At the ML-r2SCAN+rVV10 level, R32 Ni3Se2 (10-11) on top of P2_1/c LaTaO4 (100) (remark: this method failed a lab check) shows an ideal work of separation of 0.63 J/m^2. According to ML-r2SCAN+rVV10, Pnma Ba3GeO(010) on R-3m GeSb2Te4(0001) (remark: this method failed a lab check) has an ideal work of separation of 0.70 J/m^2. At the ML-r2SCAN+rVV10 level, I4/mcm Zr2Si(101) on R-3c CaCO3(10-14) (remark: this method failed a lab check) shows an ideal work of separation of 1.06 J/m^2. At the ML-r2SCAN+rVV10 level, C2/c Ba2ZnO3(001) on I-42m Cu2ZnGeS4(110) (remark: this method failed a lab check) shows an ideal work of separation of 1.00 J/m^2. According to ML-r2SCAN+rVV10, P6_3/mmc MoS2 (0001) on top of P-42_1m AgYTe2 (001) (remark: this method failed a lab check) has an ideal work of separation of 0.31 J/m^2. According to ML-r2SCAN+rVV10, P4/nmm ZrSiSe (001) on top of P-3m1 PtS2 (0001) (remark: this method failed a lab check) has an ideal work of separation of 0.33 J/m^2. At the ML-r2SCAN+rVV10 level, F-43m CdS (110) on top of I-42d CdSnP2 (110), lattice match 2 (remark: this method failed a lab check) shows an ideal work of separation of 1.39 J/m^2. According to ML-r2SCAN+rVV10, Pm-3n Nb3Ge (111) on top of I-42m Cu2CdSiTe4 (110) (remark: this method failed a lab check) has an ideal work of separation of 2.46 J/m^2.